* Pm-3m VRh3(111) on Fd-3m CoAl2O4(100): ML-r2SCAN+rVV10 (remark: this method failed a lab check) work of separation 2.68 J/m²
* orthorhombic perovskite NdScO3(100) on trirutile MgSb2O6(100): ML-r2SCAN+rVV10 (remark: this method failed a lab check) work of separation 2.54 J/m²
* α-Al(110) on orthorhombic Au2O3(110): ML-r2SCAN+rVV10 (remark: this method failed a lab check) work of separation 6.27 J/m²
* Pa-3 PtAs2(100) on Immm Sr2PdO3(001): ML-r2SCAN+rVV10 (remark: this method failed a lab check) work of separation 0.67 J/m²
* trigonal BaZnO2(0001) on orthorhombic LaScO3(001): ML-r2SCAN+rVV10 (remark: this method failed a lab check) work of separation 1.89 J/m²
* orthorhombic CaAg(010) on rhombohedral Al2O3(0001): ML-r2SCAN+rVV10 (remark: this method failed a lab check) work of separation 1.93 J/m²
* cubic CaSe(100) on cubic InP(110), fit 2: ML-r2SCAN+rVV10 (remark: this method failed a lab check) work of separation 0.44 J/m²
* P-3m1 CaZn2P2(0001) on Ia-3 In2O3(100): ML-r2SCAN+rVV10 (remark: this method failed a lab check) work of separation 1.46 J/m²
* R-3m NaTlO2(10-14) on P4/nmm LaOF(101): ML-r2SCAN+rVV10 (remark: this method failed a lab check) work of separation 0.94 J/m²
* cubic YZn(110) on orthorhombic NiSi(001): ML-r2SCAN+rVV10 (remark: this method failed a lab check) work of separation 3.14 J/m²
* tetragonal Ta2Ni(110) on tetragonal SnO2(110): ML-r2SCAN+rVV10 (remark: this method failed a lab check) work of separation 3.80 J/m²
* monoclinic La2Si2O7(011) on tetragonal ZnF2(100): ML-r2SCAN+rVV10 (remark: this method failed a lab check) work of separation 0.79 J/m²
* F-43m InP(111)B on I-43d Bi4Si3O12(100): ML-r2SCAN+rVV10 (remark: this method failed a lab check) work of separation 0.98 J/m²
* rhombohedral LaAlO3(11-20) on SiO2(101) [P41212], fit 3: ML-r2SCAN+rVV10 (remark: this method failed a lab check) work of separation 2.70 J/m²
* Pnnm OsP2(010) on Fm-3m Cs2TeBr6(100): ML-r2SCAN+rVV10 (remark: this method failed a lab check) work of separation 0.15 J/m²
* F-43m ScPdSb(100) on Fm-3m PbS(110): ML-r2SCAN+rVV10 (remark: this method failed a lab check) work of separation 1.22 J/m²
* cubic LaPt2(100) on tetragonal NiSi3P4(102): ML-r2SCAN+rVV10 (remark: this method failed a lab check) work of separation 2.50 J/m²
* trigonal HfTe2(0001) on ε-Cu15Si4(100): ML-r2SCAN+rVV10 (remark: this method failed a lab check) work of separation 0.82 J/m²
* trigonal Sb2Te(0001) on t-HfO2(101): ML-r2SCAN+rVV10 (remark: this method failed a lab check) work of separation 0.36 J/m²
* P21/c LaTaO4(001) on P4/mmm FePt(100): ML-r2SCAN+rVV10 (remark: this method failed a lab check) work of separation 1.78 J/m²
* orthorhombic Zn2SnO4(100) [spinel (110)] on monoclinic ScNbO4(110): ML-r2SCAN+rVV10 (remark: this method failed a lab check) work of separation 1.71 J/m²
* cubic TiN(100) on cubic Nb3Al2C(110), fit 2: ML-r2SCAN+rVV10 (remark: this method failed a lab check) work of separation 2.23 J/m²
* hexagonal Cd(10-11) on orthorhombic ScAlN2(010) [wurtzite (10-10)]: ML-r2SCAN+rVV10 (remark: this method failed a lab check) work of separation 1.42 J/m²
* orthorhombic Pd2B(101) on cubic RuAl(100): ML-r2SCAN+rVV10 (remark: this method failed a lab check) work of separation 4.62 J/m²